A fitted model's guesses (not first-principles results)

Task: estimate the ML-r2SCAN + SOC result for monoclinic AlCS2H6 (space group No. 11).
Answer: VB spin splitting 0.00 meV

Task: estimate the ML-r2SCAN + SOC result for monoclinic K2Mo3Nb4O20 (space group No. 15).
Answer: VB spin splitting 0.00 meV

Q: What does ML-r2SCAN + SOC give for triclinic ordered Cs0.25K1.75TiRh2Se6 (space group No. 2)?
A: The VB spin splitting is 0.00 meV.

Q: What does ML-r2SCAN + SOC give for BiTeF (space group P3m1)?
A: The VB spin splitting is 80.40 meV.

Q: What does ML-r2SCAN + SOC give for monoclinic NaScAs2O7 (space group No. 14)?
A: The VB spin splitting is 0.00 meV.

Q: What does ML-r2SCAN + SOC give for triclinic C16H18N2S (space group No. 2)?
A: The VB spin splitting is 0.00 meV.

Q: What does ML-r2SCAN + SOC give for tetragonal AgGa5S8 (space group No. 81)?
A: The VB spin splitting is 0.09 meV.

Task: estimate the ML-r2SCAN + SOC result for cubic Cs3WO4Br (space group No. 215).
Answer: VB spin splitting 0.01 meV

Q: What does ML-r2SCAN + SOC give for tetragonal CsH4F5 (space group No. 120)?
A: The VB spin splitting is 0.38 meV.

Q: What does ML-r2SCAN + SOC give for monoclinic ZnAgLaTe3 (space group No. 11)?
A: The VB spin splitting is 0.00 meV.

Task: estimate the ML-r2SCAN + SOC result for triclinic Y4Ti3O12 (space group No. 2).
Answer: VB spin splitting 0.00 meV

Q: What does ML-r2SCAN + SOC give for orthorhombic C8H13PO5S (space group No. 36)?
A: The VB spin splitting is 0.02 meV.

Task: estimate the ML-r2SCAN + SOC result for CaCo2Sb2O7 (space group C2/m).
Answer: VB spin splitting 0.00 meV

Task: estimate the ML-r2SCAN + SOC result for K2SbO2(PO4) (space group Pnma).
Answer: VB spin splitting 0.00 meV

Task: estimate the ML-r2SCAN + SOC result for orthorhombic SrLaAgTe2S (space group No. 63).
Answer: VB spin splitting 0.00 meV

Task: estimate the ML-r2SCAN + SOC result for orthorhombic Ag2ZnSBr2 (space group No. 36).
Answer: VB spin splitting 12.27 meV

Q: What does ML-r2SCAN + SOC give for triclinic NaSrHfScGeSe6 (space group No. 2)?
A: The VB spin splitting is 0.00 meV.

Q: What does ML-r2SCAN + SOC give for monoclinic BiMgO(TaO4) (space group No. 14)?
A: The VB spin splitting is 0.00 meV.

Q: What does ML-r2SCAN + SOC give for K2RbBa3As3S12 (space group P63/mmc)?
A: The VB spin splitting is 0.00 meV.

Q: What does ML-r2SCAN + SOC give for monoclinic Ga2GeSe3 (space group No. 11)?
A: The VB spin splitting is 0.00 meV.

Q: What does ML-r2SCAN + SOC give for Cs2AgGaF6 (space group Fm-3m)?
A: The VB spin splitting is 0.00 meV.

Task: estimate the ML-r2SCAN + SOC result for triclinic RbCsZrSe2S (space group No. 2).
Answer: VB spin splitting 0.00 meV

Task: estimate the ML-r2SCAN + SOC result for monoclinic ScZrPS6 (space group No. 15).
Answer: VB spin splitting 0.00 meV

Q: What does ML-r2SCAN + SOC give for monoclinic CaAsH5 (space group No. 14)?
A: The VB spin splitting is 0.00 meV.